Machine-learning estimates for known or invented materials (not calculations).

formula; space group; case; method; result
(11-20) FeMnGd3O7 surface; No. 173; -; ML-RPBE; adsorption energy of atomic hydrogen at the GGA-RPBE level -0.34 eV
(100) GaPdNiZr surface; No. 216; -; ML-RPBE; adsorption energy of atomic nitrogen at the GGA-RPBE level -1.51 eV
(100) C15 Ni2Sc surface; -; -; ML-RPBE; OH adsorption energy using the revised PBE functional of Hammer, Hansen and Nørskov -1.78 eV
(10-1) GaCo3Ca4 surface; No. 6; -; ML-RPBE; adsorption energy of atomic hydrogen at the GGA-RPBE level -0.58 eV
(001) TiSi2 surface; No. 139; -; ML-RPBE; CO adsorption energy using the revised PBE functional of Hammer, Hansen and Nørskov -0.85 eV
(103) Zn3PdLa3 surface; No. 44; -; ML-RPBE; CO adsorption energy using the revised PBE functional of Hammer, Hansen and Nørskov -1.48 eV
(100) RhCoCaP2 surface; No. 119; -; an ML model of the study of adsorption in HSE06 (starting from r²SCAN's structures); HSE06 ΔE_ads(Cl) -1.79 eV
(011) TaKS5 surface; No. 14; -; an ML model of the study of adsorption in HSE06+D4 (starting from r²SCAN's structures); adsorption energy of hydrogen from HSE06 with the D4 dispersion correction 0.53 eV
(0001) Zn3BeMg2As4 surface; No. 164; -; an ML model of the study of adsorption in HSE06 (starting from r²SCAN's structures); adsorption energy E_ads of CO calculated with the HSE06 hybrid functional -0.49 eV
(100) CuTmAsO surface; No. 129; -; ML-RPBE; CO adsorption energy using the revised PBE functional of Hammer, Hansen and Nørskov -0.54 eV
(101) Co2Si surface; No. 139; -; ML-RPBE; adsorption energy of atomic hydrogen at the GGA-RPBE level -0.39 eV
(113) GdAsO surface; No. 38; -; ML-r2SCAN; r²SCAN ΔE_ads(F) -1.87 eV
La2RuAuN; P4/mmm; (001) surface; an ML model of the study of adsorption in HSE06+D4 (starting from r²SCAN's structures); E_ads of HCOO (HSE06+D4) -3.31 eV
(001) CaBaSi surface; No. 62; -; ML-BEEF-vdW, on RPBE's structures; BEEF-vdW oxygen adsorption energy E_ads -1.69 eV
(021) Mn3Se2O12 surface; No. 60; -; ML-RPBE; adsorption energy of atomic hydrogen at the GGA-RPBE level -1.75 eV
(121) Zn4Au4U3 surface; No. 71; -; ML-RPBE; adsorption energy of atomic hydrogen at the GGA-RPBE level -0.22 eV
(131) Nb3ZrC4 surface; No. 65; -; ML-r2SCAN; r²SCAN ΔE_ads(F) -1.31 eV
(100) Ir8Li3 surface; No. 12; -; ML-r2SCAN; r²SCAN ΔE_ads(H) -0.87 eV
Co2Te3O8; C2/c; (111) surface; an ML model of the study of adsorption in HSE06+D4 (starting from r²SCAN's structures); E_ads of H2O (HSE06+D4) -0.88 eV
(110) SnSrP2 surface; No. 122; -; an ML model of the study of adsorption in HSE06 (starting from r²SCAN+rVV10's structures); HSE06 ΔE_ads(H) -0.24 eV
(11-20) Zn2CaP2 surface; No. 164; -; an ML model of the study of adsorption in HSE06+D4 (starting from r²SCAN's structures); adsorption energy of oxygen from HSE06 with the D4 dispersion correction 0.24 eV
Ti2Sn; Fddd; (013) surface; an ML model of the study of adsorption in HSE06+D4 (starting from r²SCAN's structures); adsorption energy of oxygen from HSE06 with the D4 dispersion correction -3.30 eV
(310) Au2IrSc3 surface; No. 36; -; ML-RPBE; adsorption energy of atomic oxygen at the GGA-RPBE level -2.22 eV
(110) GeAl surface; No. 221; -; ML-RPBE; OH adsorption energy using the revised PBE functional of Hammer, Hansen and Nørskov -0.73 eV